BaHoGePd<sub>2</sub> (#194); ML-r2SCAN (remark: without LO-TO splitting); maximum zone-center phonon frequency (no LO-TO splitting): 183 cm⁻¹
FeCuBi<sub>6</sub>IO<sub>15</sub> (#5); ML-r2SCAN (remark: without LO-TO splitting); maximum zone-center phonon frequency (no LO-TO splitting): 681 cm⁻¹
yttrium rhodium silicide (Y<sub>4</sub>RhSi) (#216); ML-r2SCAN (remark: without LO-TO splitting); maximum zone-center phonon frequency (no LO-TO splitting): 239 cm⁻¹
gallium scandium oxide (Ga<sub>3</sub>ScO<sub>6</sub>) (#36); ML-r2SCAN (remark: without LO-TO splitting); maximum zone-center phonon frequency (no LO-TO splitting): 767 cm⁻¹
HgSc₂F₈ (#12); ML-r2SCAN (remark: without LO-TO splitting); maximum zone-center phonon frequency (no LO-TO splitting): 536 cm⁻¹
yttrium iron oxide (YFeO<sub>3</sub>) (#11); ML-r2SCAN (remark: without LO-TO splitting); maximum zone-center phonon frequency (no LO-TO splitting): 705 cm⁻¹
RbSH·H<sub>2</sub>O (#36); ML-r2SCAN (remark: without LO-TO splitting); maximum zone-center phonon frequency (no LO-TO splitting): 3718 cm⁻¹
sodium scandium uranium nitride (Na<sub>3</sub>ScU<sub>2</sub>N<sub>6</sub>) (#12); ML-r2SCAN (remark: without LO-TO splitting); maximum zone-center phonon frequency (no LO-TO splitting): 660 cm⁻¹
cesium cadmium telluride (Cs<sub>2</sub>CdTe<sub>2</sub>) (#72); ML-r2SCAN+rVV10 (remark: without LO-TO splitting); maximum zone-center phonon frequency (no LO-TO splitting): 153 cm⁻¹
K3Cr(OH)6 (R-3c); ML-r2SCAN+U (remark: without LO-TO splitting); maximum zone-center phonon frequency (no LO-TO splitting): 3775 cm⁻¹
Ra6Y3Zn8Cu4Ag16O8 (I-4m2); ML-r2SCAN (remark: without LO-TO splitting); maximum zone-center phonon frequency (no LO-TO splitting): 434 cm⁻¹
copper zirconium oxide (Cu<sub>2</sub>ZrO<sub>3</sub>) (#139); ML-r2SCAN (remark: without LO-TO splitting); maximum zone-center phonon frequency (no LO-TO splitting): 723 cm⁻¹
manganese niobium vanadium oxide (MnNbVO<sub>6</sub>) (#12); ML-r2SCAN+U (remark: without LO-TO splitting); maximum zone-center phonon frequency (no LO-TO splitting): 900 cm⁻¹
NaLaAlNO<sub>6</sub> (#2); ML-r2SCANh (remark: without LO-TO splitting); maximum zone-center phonon frequency (no LO-TO splitting): 1162 cm⁻¹
NaAsP2O7 (P1); ML-r2SCAN (remark: without LO-TO splitting); maximum zone-center phonon frequency (no LO-TO splitting): 1237 cm⁻¹
barium strontium titanium oxide (Ba<sub>2</sub>SrTi<sub>2</sub>O<sub>7</sub>) (#166); ML-r2SCAN (remark: without LO-TO splitting); maximum zone-center phonon frequency (no LO-TO splitting): 738 cm⁻¹
beryllium strontium phosphide (BeSrP<sub>4</sub>) (#76); ML-r2SCANh (remark: without LO-TO splitting); maximum zone-center phonon frequency (no LO-TO splitting): 587 cm⁻¹
K<sub>8</sub>TeSe<sub>3</sub> (#42); ML-r2SCAN+rVV10 (remark: without LO-TO splitting); maximum zone-center phonon frequency (no LO-TO splitting): 159 cm⁻¹
intermetallic SrLaMg<sub>2</sub>Ga<sub>4</sub> (#12); ML-r2SCAN (remark: without LO-TO splitting); maximum zone-center phonon frequency (no LO-TO splitting): 258 cm⁻¹
ScB<sub>6</sub>SbS<sub>12</sub> (#2); ML-r2SCAN+rVV10 (remark: without LO-TO splitting); maximum zone-center phonon frequency (no LO-TO splitting): 915 cm⁻¹
Ag2HfS3 (C2/m); ML-HSE06 (remark: without LO-TO splitting); maximum zone-center phonon frequency (no LO-TO splitting): 347 cm⁻¹
cesium potassium manganese fluoride (CsK<sub>2</sub>MnF<sub>7</sub>) (#127); ML-r2SCAN (remark: without LO-TO splitting); maximum zone-center phonon frequency (no LO-TO splitting): 644 cm⁻¹
KMg<sub>4</sub>(BO<sub>3</sub>)<sub>3</sub> (#40); ML-r2SCAN (remark: without LO-TO splitting); maximum zone-center phonon frequency (no LO-TO splitting): 1387 cm⁻¹
BaAgInUO<sub>6</sub> (#216); ML-HSE06 (remark: without LO-TO splitting); maximum zone-center phonon frequency (no LO-TO splitting): 790 cm⁻¹
LiIrSi<sub>2</sub>O<sub>6</sub> (#15); ML-r2SCAN (remark: without LO-TO splitting); maximum zone-center phonon frequency (no LO-TO splitting): 1075 cm⁻¹
CaSbBr<sub>5</sub> (#9); ML-r2SCAN (remark: without LO-TO splitting); maximum zone-center phonon frequency (no LO-TO splitting): 236 cm⁻¹
K₂ThH₆C₂Cl₁₀ (C2); ML-r2SCAN+rVV10 (remark: without LO-TO splitting); maximum zone-center phonon frequency (no LO-TO splitting): 3106 cm⁻¹
bismuth niobium oxide (Bi<sub>7</sub>Nb<sub>3</sub>O<sub>18</sub>) (#1); ML-r2SCAN (remark: without LO-TO splitting); maximum zone-center phonon frequency (no LO-TO splitting): 866 cm⁻¹
NaLi<sub>2</sub>CoC<sub>3</sub>N<sub>3</sub>O<sub>12</sub> (#161); ML-r2SCAN+U (remark: without LO-TO splitting); maximum zone-center phonon frequency (no LO-TO splitting): 1773 cm⁻¹
intermetallic SrBi<sub>5</sub> (#191); ML-r2SCAN (remark: without LO-TO splitting); maximum zone-center phonon frequency (no LO-TO splitting): 129 cm⁻¹
Cs<sub>2</sub>BaSiO<sub>4</sub> (#12); ML-r2SCAN (remark: without LO-TO splitting); maximum zone-center phonon frequency (no LO-TO splitting): 893 cm⁻¹
Rb<sub>2</sub>Bi<sub>2</sub>Te<sub>4</sub>S<sub>12</sub>O<sub>3</sub> (#3); ML-r2SCAN (remark: without LO-TO splitting); maximum zone-center phonon frequency (no LO-TO splitting): 892 cm⁻¹